Wherever a method is named below, the value is a machine-learned estimate of what it would give, not a calculation or measurement. Some random noise has been added.

When the vacancy-dopant cluster SiSn2V in Ge (Fd-3m) is treated with surrogate HSE06, the total neutral-cluster binding energy is 1.6 eV.
Surrogate HSE06 puts the pair binding strength (energy by which the neutral pair lies below its separate neutral constituents) for a complex of a single Co interstitial and W at a site normally held by Si at nearest-neighbour separation in silicon at about 2.1 eV.
Within surrogate HSE06, the trap binding energy (last interstitial only, all species neutral, positive if trapped) for the defect in silicon made by adding the O_i defect to a cluster of four In substituted next to a vacancy comes to 1.0 eV.
Property: neutral-pair binding energy; system: a pair of adjacent defects in SiGe, ordered as zinc blende (the real alloy is random) comprising Ru on the Si sublattice and Pt on the Si sublattice; surrogate HSE06 value: 0.2 eV.
For the binding energy for Ge with substitutional Mn sitting right next to the Mo_i defect (remark: all defects neutral), the surrogate HSE06 value is 2.6 eV.
Here the pair dissociation energy (energy needed to split the neutral pair into isolated neutral defects) for a single B interstitial adjacent to Ru at an interstitial site in SiGe, ordered as zinc blende (the real alloy is random) is given by surrogate HSE06 as 1.7 eV.
The value we adopt for the surrogate HSE06 pair dissociation energy (energy needed to split the neutral pair into isolated neutral defects) of an extra Li atom between lattice sites as a nearest neighbour of B at an interstitial site in SiGe, ordered as zinc blende (the real alloy is random) is about 1.0 eV.
Note that the surrogate HSE06 neutral binding energy (referenced to the two isolated neutral defects, positive if pairing is favoured) for the Ta_i defect in the first coordination shell of an extra vanadium atom between lattice sites in SiGe, ordered as zinc blende (the real alloy is random) is 1.24 eV.
Note that the surrogate HSE06 pair binding strength (energy by which the neutral pair lies below its separate neutral constituents) for substitutional Y adjacent to the B_i defect in Si is 3.98 eV.
Surrogate HSE06 capture energy (drop in energy on adding one neutral interstitial to the neutral cluster) for interstitial Ti held at a vacancy with four Bi on neighbouring lattice sites in silicon: 0.7 eV.
Q: What is the surrogate HSE06 pair binding energy (energy of the isolated neutral defects minus that of the neutral pair) for the B_Ge substitutional defect and the B_i defect on neighbouring sites in Ge (Fd-3m)? A: 1.8 eV.
The value we adopt for the surrogate HSE06 cluster binding energy (isolated neutral vacancy and dopants minus the neutral cluster) of a complex of one vacancy and three Sn and one Se on adjoining lattice sites in Si is about 5.07 eV.
Surrogate HSE06 predicts the pair binding strength (energy by which the neutral pair lies below its separate neutral constituents) for a pair of adjacent defects in germanium comprising substitutional W and B on the Ge sublattice to be 0.4 eV.
With the surrogate HSE06 functional, the defect binding energy (pair and separate parts all uncharged, positive means bound) for the Y-on-Ge substitution directly beside the Na_Ge substitutional defect in SiGe (F-43m) works out to 3.3 eV.
According to surrogate HSE06, the trap binding energy (last interstitial only, all species neutral, positive if trapped) for the dopant-decorated vacancy Si3V in germanium with interstitial Na attached equals 1.7 eV.
When the vanadium interstitial and one H atom in place of a host Ge atom on neighbouring sites in SiGe is treated with surrogate HSE06, the binding energy (drop in energy from two distant neutral defects to one neutral pair) is 3.3 eV.
The pairing energy (isolated neutral defects minus neutral pair, positive if bound) obtained with surrogate HSE06 for the nearest-neighbour configuration of the Zn_i defect and one Hf atom in place of a host Ge atom in germanium is 1.24 eV.
The interstitial-to-cluster binding energy for Ge containing Pd at an interstitial site attached to the TeV cluster (remark: all defects neutral), according to surrogate HSE06, is about 2.64 eV.
